Neural-network predictions for known or invented materials (not calculations).

Mn [Pm-3n]
functional: ML-r²SCAN
lowest plasmon energy: 12.3 eV

Sr3Al5Ga10IrPt2 [Pm]
functional: ML-r²SCAN
lowest plasmon energy: 13.8 eV

BaMgPd2Si [Imm2]
functional: ML-r²SCAN
lowest plasmon energy: 11.0 eV

Zr2Ni2Pd2GaSi [P-4m2]
functional: ML-r²SCAN
lowest plasmon energy: 15.3 eV

ZrMnMoP2 [I-4m2]
functional: ML-r²SCAN
lowest plasmon energy: 20.8 eV

La3Ag2 [P4/mmm]
functional: ML-r²SCAN
lowest plasmon energy: 10.5 eV

Ba6FePd5 [Immm]
functional: ML-r²SCAN
lowest plasmon energy: 7.5 eV

Ba2GaSi [Amm2]
functional: ML-r²SCAN
lowest plasmon energy: 10.0 eV

Pd4IrCuCr2 [P-6m2]
functional: ML-r²SCAN+rVV10
lowest plasmon energy: 10.9 eV

YNi2Zn [P63/mmc]
functional: ML-r²SCAN
lowest plasmon energy: 12.9 eV

PtO [Fm-3m]
functional: ML-r²SCAN
lowest plasmon energy: 5.7 eV

Nb3Ti2Ru [P4/mmm]
functional: ML-r²SCAN
lowest plasmon energy: 10.5 eV

La2AuZn [Pmm2]
functional: ML-r²SCAN
lowest plasmon energy: 11.5 eV

Ag2AuSi [Pmm2]
functional: ML-r²SCAN
lowest plasmon energy: 11.3 eV

ThIrPdAu [Pmmm]
functional: ML-r²SCAN
lowest plasmon energy: 12.4 eV

CaRh3La3 [Pmmn]
functional: ML-r²SCAN
lowest plasmon energy: 10.6 eV

Cu3Cd2Al [P4_132]
functional: ML-r²SCAN
lowest plasmon energy: 12.4 eV

MgNi2 [Fd-3m]
functional: ML-r²SCAN
lowest plasmon energy: 10.5 eV

LaAg5Cd7 [P6/mmm]
functional: ML-r²SCAN
lowest plasmon energy: 8.2 eV

LaYGaFeBiRh [Cmmm]
functional: ML-r²SCAN+rVV10
lowest plasmon energy: 13.3 eV

RuNi3Sb8 [R-3]
functional: ML-r²SCAN
lowest plasmon energy: 17.3 eV

ScPd4Pt [C2/m]
functional: ML-r²SCAN
lowest plasmon energy: 9.7 eV

Fe4Co4P [Amm2]
functional: ML-r²SCAN
lowest plasmon energy: 18.7 eV

ScRhRu [Imm2]
functional: ML-r²SCAN
lowest plasmon energy: 9.8 eV